Compound; Space group; Method; Birefringence Δn at long wavelengths
C2H9AgN2O2; P21/c; ML-r2SCAN+rVV10 shifted to the HSE06 gap; 0.079
Na5IBr4; C2/m; ML-r2SCAN+rVV10 shifted to the HSE06 gap; 0.0022
NbMoO5; C2/c; ML-r2SCAN+U shifted to the HSE06 gap; 0.28
CuMg2AlSe4; Pmn21; ML-r2SCAN+rVV10 shifted to the HSE06 gap; 0.046